Estimated by a model fitted to DFT

ML-estimated DFT-HSE06 predicts that interstitial K next to interstitial Na in C (Fd-3m) has an E_bind for EF at the VBM (energy cost of separating the pair) of -0.7 eV.
ML-predicted DFT-HSE06 gives a defect pair of In-site Ga and a Li interstitial in cubic indium oxide an E_bind for EF at midgap (energy cost of separating the pair) of 0.21 eV.
estimated DFT-HSE06 predicts that Lu on Hf's site next to interstitial Li in HfO2 (Pca21) has an E_bind for Lu_Hf′ + Li_i′ ⇌ (Lu_Hf-Li_i)′′ (energy cost of separating the pair) of 0.11 eV.
ML-predicted DFT-HSE06 gives a defect pair of O-site P and Zn-site Ti in IGZO (P2/m) (ordered mixed crystal) an E_bind for neutral pair from neutral constituents (energy cost of separating the pair) of 1.88 eV.
surrogate DFT-HSE06 predicts that a defect pair of Zr-site In and Zr-site Sn in m-zirconia has an E_bind for In_Zr′ + Sn_Zr× ⇌ (In_Zr-Sn_Zr)′ (energy cost of separating the pair) of 0.09 eV.
ML-estimated DFT-HSE06 gives Al on In's site next to interstitial H in zinc-blende InP (F-43m) an E_bind for EF at the VBM (energy cost of separating the pair) of 0.15 eV.
estimated DFT-HSE06 predicts that a defect pair of Zn-site La and Zn-site Li in B4 zinc oxide has an E_bind for La_Zn• + Li_Zn′ ⇌ (La_Zn-Li_Zn)× (energy cost of separating the pair) of 0.64 eV.
estimated DFT-HSE06 gives a defect pair of Al-site Nb and the Al vacancy in α-alumina (R-3c) an E_bind for Nb_Al•• + V_Al′′′ ⇌ (Nb_Al-V_Al)′ (energy cost of separating the pair) of 3.12 eV.
estimated DFT-HSE06 predicts that a defect pair of a Fe interstitial and an O interstitial in 2H-molybdenum disulfide has an E_bind for neutral pair from neutral constituents (energy cost of separating the pair) of 0.22 eV.
surrogate DFT-HSE06 predicts that a defect pair of C-site Cl and C-site Sn in 3C-silicon carbide has an E_bind for neutral pair from neutral constituents (energy cost of separating the pair) of 0.15 eV.
ML-estimated DFT-HSE06 predicts that a defect pair of Al-site Na and the N vacancy in wurtzite aluminum nitride (P63mc) has an E_bind for Na_Al× + V_N•• ⇌ (Na_Al-V_N)•• (energy cost of separating the pair) of 3.15 eV.
ML-estimated DFT-HSE06 predicts that a defect pair of O-site N and Si-site Re in quartz (silica) (P3221) has an E_bind for EF at the CBM (energy cost of separating the pair) of -0.53 eV.